Machine-learning estimates, not calculations

When P4/mmm NbRu(101) on P-3m1 Ag2F(01-11) is calculated with ML-estimated r2SCAN+rVV10, the ideal work of separation (W_sep) is 2.82 J/m^2.
We ran ML-estimated r2SCAN+rVV10 on TiPtGe (110) on top of AlInP2 (100) [zincblende (110)] and found that its ideal work of separation (W_sep) is 2.58 J/m^2.
We ran ML-estimated r2SCAN+rVV10 on ZrTe3 (001) on top of TaSi2 (10-10) and found that its ideal work of separation (W_sep) is 1.42 J/m^2.
We ran ML-estimated r2SCAN+rVV10 on K (110) on top of ZrS3 (001) (remark: this method failed a lab check: work of separation) and found that its ideal work of separation (W_sep) is 1.11 J/m^2.
We ran ML-estimated r2SCAN+rVV10 on P21/m TaSe3(10-1) on Pm-3m MgAu(111) and found that its ideal work of separation (W_sep) is 0.9 J/m^2.
When Au (110) on top of BaSnF6 (01-12) is calculated with ML-estimated r2SCAN+rVV10 (remark: this method failed a lab check: work of separation), the ideal work of separation (W_sep) is 0.46 J/m^2.
We ran ML-estimated r2SCAN+rVV10 on cubic ZnS (100) on top of LaGaO3 (001) and found that its ideal work of separation (W_sep) is 0.93 J/m^2.
We ran ML-estimated r2SCAN+rVV10 on Pt5Se4 (001) on top of BaZnOS (110) (remark: this method failed a lab check: work of separation) and found that its ideal work of separation (W_sep) is 0.9 J/m^2.
When Pnna BiTaO4(100) on Fd-3m ZnRh2O4(111) is calculated with ML-estimated r2SCAN+rVV10, the ideal work of separation (W_sep) is 1.75 J/m^2.
When FeSn (0001) on top of TaIr3 (100) is calculated with ML-estimated r2SCAN+rVV10, the ideal work of separation (W_sep) is 4.85 J/m^2.
When Ag (111) on top of CoSn (0001) is calculated with ML-estimated r2SCAN+rVV10, the ideal work of separation (W_sep) is 2.35 J/m^2.
We ran ML-estimated r2SCAN+rVV10 on Pm-3m CsHgF3(110) on Fd-3m Si(100) and found that its ideal work of separation (W_sep) is 2.05 J/m^2.
We ran ML-estimated r2SCAN+rVV10 on RbLaS2 (0001) on top of Ag3AsS4 (010) and found that its ideal work of separation (W_sep) is 0.26 J/m^2.
We ran ML-estimated r2SCAN+rVV10 on Pd2Ge (11-21) on top of K2Te (111) (remark: this method failed a lab check: work of separation) and found that its ideal work of separation (W_sep) is 0.57 J/m^2.
When Fm-3m Pt(100) on F-43m AlP(110) is calculated with ML-estimated r2SCAN+rVV10 (remark: this method failed a lab check: work of separation), the ideal work of separation (W_sep) is 4 J/m^2.
We ran ML-estimated r2SCAN+rVV10 on YF3 (010) on top of FeSi (110) and found that its ideal work of separation (W_sep) is 0.38 J/m^2.
When R-3m Pt3Te4(0001) on P63/mmc Dy(10-10) is calculated with ML-estimated r2SCAN+rVV10, the ideal work of separation (W_sep) is 2.15 J/m^2.
When Cr (110) on top of Pd7Se2 (10-1) is calculated with ML-estimated r2SCAN+rVV10, the ideal work of separation (W_sep) is 3.81 J/m^2.
We ran ML-estimated r2SCAN+rVV10 on a film of Ca (111) on MoN-terminated δ-MoN-structured MoN (11−20) (remark: this method has passed no lab check, and failed one on pairs that react) and found that its separation work is 2.41 J/m^2.
We ran ML-estimated r2SCAN+rVV10 on Pnma Ru2Si(100) on P63/mmc Ru(0001) and found that its ideal work of separation (W_sep) is 4.74 J/m^2.
We ran ML-estimated r2SCAN+rVV10 on MgCu2 (111) on top of Zr2Si (101) and found that its ideal work of separation (W_sep) is 3.22 J/m^2.
When ZrH2 (101) on top of RbHoS2 (10-14) is calculated with ML-estimated r2SCAN+rVV10 (remark: this method failed a lab check: work of separation), the ideal work of separation (W_sep) is 0.77 J/m^2.
We ran ML-estimated r2SCAN+rVV10 on LaZn (100) on top of Ba2SnO4 (001) (remark: this method failed a lab check: work of separation) and found that its ideal work of separation (W_sep) is 1.21 J/m^2.
We ran ML-estimated r2SCAN+rVV10 on P21/c MoO2(010) on Fm-3m Tl2PtCl6(100) (remark: this method failed a lab check: work of separation) and found that its ideal work of separation (W_sep) is 0.26 J/m^2.
When ThTe (110) on top of Nb3Sn (110) is calculated with ML-estimated r2SCAN+rVV10, the ideal work of separation (W_sep) is 2.69 J/m^2.
We ran ML-estimated r2SCAN+rVV10 on P63/mmc Ti2AlN(0001) on P4/mmm PdHg(110) and found that its ideal work of separation (W_sep) is 3.69 J/m^2.
We ran ML-estimated r2SCAN+rVV10 on YN (100) on top of Sr3BiN (100) and found that its ideal work of separation (W_sep) is 0.7 J/m^2.
When Hf (0001) on top of YScO3 (001) is calculated with ML-estimated r2SCAN+rVV10 (remark: this method failed a lab check: work of separation), the ideal work of separation (W_sep) is 2.49 J/m^2.
We ran ML-estimated r2SCAN+rVV10 on Lu (10-10) on top of TiSi2 (010) (Cmcm) and found that its ideal work of separation (W_sep) is 3.61 J/m^2.
We ran ML-estimated r2SCAN+rVV10 on P42/mnm TiO2(101) on Ibam SiS2(100) and found that its ideal work of separation (W_sep) is 0.22 J/m^2.
We ran ML-estimated r2SCAN+rVV10 on V(110) on TiSi(001) (FeB structure) (remark: this method has passed no lab check, and failed one on pairs that react) and found that its separation work is 4.16 J/m^2.
We ran ML-estimated r2SCAN+rVV10 on a film of Ce (001) on rock salt-structured NaCl (001) (remark: this method failed a lab check: a work of adhesion's change between two substrates) and found that its separation work is 0.38 J/m^2.